These calculated values have been blurred a little, so none is exact

When a pair made of a silicon vacancy and a silicon vacancy (V_Si–V_Si) in 4H-silicon carbide (space group #186) is calculated with approximate HSE06 (remark: v_Si–v_Si(0) can rearrange into a lower defect; v_Si–v_Si(-1) can rearrange into a lower defect; the host may rearrange around v_Si–v_Si(-1)), the transition level above valence band (0/-1) is 1.64 eV.
We ran approximate HSE06 on a pair made of a manganese atom occupying a gallium lattice site and a cadmium atom occupying a gallium lattice site (Mn_Ga–Cd_Ga) in α-gallium nitride and found that its transition level above valence band (0/-1) is 0.97 eV.
When a pair made of interstitial gallium and a beryllium atom occupying a gallium lattice site (Gaᵢ–Be_Ga) in monoclinic gallium oxide is calculated with approximate HSE06 (remark: Be_Ga–Ga_i(+2) has rearranged away from the named sites; the host may rearrange around Be_Ga–Ga_i(0); at or just beyond a band edge in HSE06), the transition level above valence band (+2/0) is 4.61 eV.